Q: What does an ML model of a dielectric-dependent hybrid + spin-orbit coupling give for the interface of β-Al0.75In0.5Ga0.75O3 with β-AlxIn1−xGaO3 (x = 0.75), strained to β-Al0.5In0.25Ga1.25O3 (−201) (remark: this method failed a lab check)?
A: The hole barrier from the first layer into the second is 0.24 eV.

Q: What does an ML model of a dielectric-dependent hybrid + spin-orbit coupling give for the interface of β-AlInxGa1−xO3 (x = 0.25) with β-AlxIn1−xGaO3 (x = 0.5), strained to β-Al0.75Ga1.25O3 (−201) (remark: this method failed a lab check)?
A: The hole barrier from the first layer into the second is -0.48 eV.

Task: estimate the ML model of a dielectric-dependent hybrid + spin-orbit coupling result for the interface of LaLuO3 with LaxY1−xInO3 (x = 0.5), strained to BaSnO3 (001) (remark: this method failed a lab check).
Answer: hole barrier from the first layer into the second 0.24 eV

Q: What does an ML model of a dielectric-dependent hybrid + spin-orbit coupling give for the interface of NaTaO3 with BaTiO3, strained to YInO3 (001) (remark: this method failed a lab check)?
A: The hole barrier from the first layer into the second is -0.40 eV.